compound, space group, theory, remark, result
amorphous SiO2–HfO2 dielectric stack incorporating a layer of Lu–U–O with cation fractions of 75% Lu and 25% U, -, ML-DFT (r2SCAN), a learned potential made the glass; this method failed a lab check; the HfO2 is largely crystalline, change in threshold voltage -0.138 V
MgTb2Zn2, "P4/mbm, No. 127", ML-DFT (r2SCAN), -, free-carrier plasma frequency 3.36 eV